Estimates, from a fitted model

For each compound: ML-estimated band gap [electron volts]; ML-estimated volume per atom [Å³]; ML-estimated formation enthalpy [eV per atom]; ML-estimated Debye characteristic temperature [K]; ML-estimated total thermal conductivity [W m⁻¹ K⁻¹]
Bi₇Ga₉O₂₇W = 3.19 13.7 -1.8 330 1.69
AgEuPSe₄ = 2.01 26 -0.8 170 0.81
Ni₀.₈₅H₂Se₀.₁₅O₂ = 3.59 8.3 -1.1 460 2.79
Cu₁.₇Ag₀.₃ZnSnS₄ = 1.48 20 -0.58 300 2.47
HfGeS₄ (No. 36) = 2.22 22 -1.1 260 2.00
N₃.₀₃O₀.₁₂Ta₀.₅₂Zr₁.₄₈ = 1.76 11.4 -1.6 520 4.67
KTi₂O₆ = 3.02 13.5 -2.6 460 2.41
Na2Zn(SiSe3)2 = 2.96 25 -0.9 200 0.93